Neural-network predictions for materials that may not exist

PbPdAs (space group C2/m)
functional: ML-r²SCAN
−ε′/ε″ (633 nm): 0.10

Ba4GaNi11Sn2 (space group R3)
functional: ML-r²SCAN
−ε′/ε″ (633 nm): 0.23

PtGe2In2Bi2 (space group C2/m)
functional: ML-r2SCAN+rVV10
−ε′/ε″ (633 nm): 0.21

Cr$_{3}$NbN$_{4}$ (space group Pm$\bar{3}$m, No. 221)
functional: ML-r²SCAN
−ε′/ε″ (633 nm): 0.21

NbCr$_{2}$Fe$_{3}$ (space group P4/mmm, No. 123)
functional: ML-r²SCAN
−ε′/ε″ (633 nm): 0.07

Sc4ZrO (space group C2/c)
functional: ML-r2SCAN+rVV10
−ε′/ε″ (633 nm): 0.04

Pr2AuSiTe4 (space group P2/m)
functional: ML-r2SCAN+rVV10
−ε′/ε″ (633 nm): 0.00

TiIrO$_{4}$ (space group I4$_{1}$md, No. 109)
functional: ML-r²SCAN
−ε′/ε″ (633 nm): 0.03

ordered Sn$_{3}$SbTe$_{1.5}$Se$_{0.5}$ (space group C2/m, No. 12)
functional: ML-r2SCAN+rVV10
−ε′/ε″ (633 nm): 0.54

BaLaCa2Pt (space group P4/mmm)
functional: ML-r²SCAN
−ε′/ε″ (633 nm): 0.32

CaSrSn4 (space group Cmcm)
functional: ML-r²SCAN
−ε′/ε″ (633 nm): 0.53

ScPd6P4 (space group P-6m2)
functional: ML-r²SCAN
−ε′/ε″ (633 nm): 0.09

La$_{5}$Mg$_{7}$VAgPd$_{3}$ (space group Amm2, No. 38)
functional: ML-r²SCAN
−ε′/ε″ (633 nm): 0.48

ScNiIn (space group Pmma, No. 51)
functional: ML-r²SCAN
−ε′/ε″ (633 nm): 0.06

La$_{2}$YNi$_{2}$ (space group Cmmm, No. 65)
functional: ML-r²SCAN
−ε′/ε″ (633 nm): 0.23

Pu$_{2}$Al$_{7}$FeCu$_{7}$SiMo$_{14}$ (space group P4$_{1}$22, No. 91)
functional: ML-r²SCAN
−ε′/ε″ (633 nm): 0.03

Mg$_{3}$Sc$_{10}$Mn$_{2}$Al$_{5}$ (space group P4/mmm, No. 123)
functional: ML-r²SCAN
−ε′/ε″ (633 nm): 0.09

Sc$_{4}$RuIr$_{2}$Au (space group R$\bar{3}$m, No. 166)
functional: ML-r²SCAN
−ε′/ε″ (633 nm): 0.49

Hf3BeGa4Cu2Au (space group P3m1)
functional: ML-r²SCAN
−ε′/ε″ (633 nm): 0.00

Zn$_{5}$FePt$_{4}$RhAu$_{2}$ (space group P1, No. 1)
functional: ML-r²SCAN
−ε′/ε″ (633 nm): 0.31

HfNb$_{2}$Cu (space group P4/nmm, No. 129)
functional: ML-r²SCAN
−ε′/ε″ (633 nm): 0.22

AuCu$_{5}$Zn$_{4}$ (space group P4/mmm, No. 123)
functional: ML-r²SCAN
−ε′/ε″ (633 nm): 4.25

BaGa2AsPd4 (space group Ibam)
functional: ML-r²SCAN
−ε′/ε″ (633 nm): 0.30

Li$_{15}$Mg$_{4}$ (space group I$\bar{4}$3d, No. 220)
functional: ML-r²SCAN
−ε′/ε″ (633 nm): 4.97

CaLaO$_{2}$ (space group I4$_{1}$/amd, No. 141)
functional: ML-r²SCAN
−ε′/ε″ (633 nm): 2.46

Fe$_{5}$Ni$_{8}$P$_{15}$Pt$_{4}$ (space group R$\bar{3}$m, No. 166)
functional: ML-r²SCAN
−ε′/ε″ (633 nm): 0.01

VNiIrRuPt8 (space group R-3m)
functional: ML-r²SCAN
−ε′/ε″ (633 nm): 0.72

YNbGa (space group P4/nmm)
functional: ML-r²SCAN
−ε′/ε″ (633 nm): 0.04

Sr$_{3}$Cu$_{2}$P$_{4}$ (space group C2/m, No. 12)
functional: ML-r²SCAN
−ε′/ε″ (633 nm): 0.02

Ga7Co6Rh (space group Amm2)
functional: ML-r²SCAN
−ε′/ε″ (633 nm): 0.05

Y2Rh4Si3Sb (space group P-4m2)
functional: ML-r²SCAN
−ε′/ε″ (633 nm): 0.17

Y$_{2}$In$_{3}$Nb$_{2}$ (space group C2/m, No. 12)
functional: ML-r²SCAN
−ε′/ε″ (633 nm): 0.02